CdAl2C2 [P-3m1], interstitial hydrogen (H(i)), at the chemical potential limit most favorable to the defect; ML-r2SCAN with HSE06 band edges (remark: further charges may be stable); formation energy with Fermi level in mid gap: 1.1 eV
β-Al0.5Ga1.5O3/β-Al0.5In0.5GaO3 on β-Al0.5Ga1.5O3(001); an ML model of a dielectric-dependent hybrid + SOC (remark: this method failed a lab check); hole barrier from the first layer into the second: -0.3 eV